Surrogate-model predictions

hafnium oxide [Pca21, no. 29], F-I pair (FO–IO) by estimated HSE06 -> binding energy (positive if they attract) (F_O(+1) + I_O(+5) → F_O–I_O(+6)) -0.54 eV
3C-silicon carbide [F-43m, no. 216], diffusion of interstitial Re, charge state +2 by surrogate r2SCAN -> migration barrier 2.12 eV
alpha-Al2O3 [R-3c], Zr on Al's site next to interstitial vanadium (V, which isn't a vacancy) by estimated HSE06 (remark: shallow levels aren't counted) -> transition level above valence band (+3/+2) 3.39 eV
wurtzite gallium nitride, Ge-Mn pair (GeGa–MnGa) by surrogate HSE06 -> binding energy (positive if they attract) (Fermi level at the conduction band's bottom) 0.52 eV
diamond cubic silicon [Fd-3m, no. 227], Au-Cl pair (Au_Si–Cl_i) by ML-HSE06 -> binding energy (positive if they attract) (between neutral defects) 1.64 eV